Estimated by a model fitted to DFT

Q: What does estimated r2SCAN give for Si migration by the vacancy mechanism in Co in P63/mmc (hcp, on Co's site, paired with a vacancy of Co)?
A: The migration barrier is 0.81 eV.

Task: estimate the surrogate HSE06 result for the P-on-Al substitution next to a single C atom replacing N in 2H-AlN.
Answer: binding energy for all-neutral constituents 3.68 eV

Q: What does ML-predicted HSE06 give for the 1NN complex of Sr at a site normally held by Cu with one F atom in place of a host O atom in cuprite Cu2O (remark: shallow levels aren't counted)?
A: The +1/0 ionization level above the VBM is 0.28 eV.

Q: What does ML-HSE06 give for a nearest-neighbor pair of W replacing a Hf atom and Be at a Hf site in HfZrO4 in Pc (an ordered alloy)?
A: The pair binding energy (Be_Hf(0) + W_Hf(+2) → Be_Hf–W_Hf(+2)) is 0.58 eV.

Q: What does estimated HSE06 give for the first-neighbour pair formed by C occupying one In site and the Cd_In substitutional defect in cubic In2O3 (remark: shallow levels aren't counted)?
A: The energy of the +1/0 transition above the valence band top is 1 eV.

Q: What does estimated HSE06 give for a complex of F on the As site and La on the In site in CuAu-I ordered InGaAs2 in P-4m2 (an ordered alloy)?
A: The fixed-charge binding energy for F_As(+2) + La_In(0) → F_As–La_In(+2) is 0.74 eV.

Task: estimate the ML-HSE06 result for an extra K atom between lattice sites adjacent to a single Sc atom replacing Ga in zinc-blende GaAs.
Answer: pair binding energy for a Fermi level at the valence band's top 0.13 eV

Task: estimate the ML-estimated HSE06 result for Cd on Si's site next to Hf on Si's site in β-Si3N4.
Answer: charge-conserving binding energy for Cd_Si(0) + Hf_Si(0) → Cd_Si–Hf_Si(0) 0.38 eV